## Rb4U5O16Cl2 (space group P21/c), (10-2) surface, from the bulk band edges
ML-HSE06 hybrid DFT results
ionization energy: 7.03 eV

## BaAsO3 (space group P21/c, #14), (1 0 1) facet, from the bulk band edges
ML-r2SCAN meta-GGA results
ionization energy: 5.54 eV

## NpBa2K2O6 (space group C2/m, #12), (0 0 1) facet, from the bulk band edges
ML-HSE06 hybrid DFT results
ionization energy: 3.40 eV

## Cu2K3F7 (space group Ccce, #68), (1 1 0) facet, from the bulk band edges
ML-r2SCAN+rVV10 results
ionization energy: 5.66 eV

## ordered Zr0.125Ti0.875O2 (space group C2/m, #12), (0 0 1) facet, from the bulk band edges
ML-r2SCAN meta-GGA results
ionization energy: 7.21 eV

## GeTe2 (space group P21/c), (001) surface, from the bulk band edges
ML-HSE06 hybrid DFT results
ionization energy: 5.27 eV

## cubic MnCaO3, (2 1 1) facet, from the bulk band edges
ML-HSE06 hybrid DFT results
ionization energy: 7.27 eV

## Ag2TaO2(PO4) (space group C2/m), (20-1) surface, from the bulk band edges
ML-HSE06 hybrid DFT results
ionization energy: 7.60 eV

## NdTeI (space group P21/c, #14), (1 0 0) facet, from the bulk band edges
ML-HSE06 hybrid DFT results
remark: 4f levels left out
ionization energy: 6.05 eV

## V2AgCdO6 (space group C2/c, #15), (1 1 0) facet, from the bulk band edges
ML-r2SCAN meta-GGA results
ionization energy: 5.56 eV

## GaYZn3O6 (space group R3m, #160), (11-20) facet, from the bulk band edges
ML-r2SCAN meta-GGA results
ionization energy: 5.80 eV

## CdBa2O3 (space group P2/m, #10), (0 0 1) facet, from the bulk band edges
ML-HSE06 hybrid DFT results
ionization energy: 4.57 eV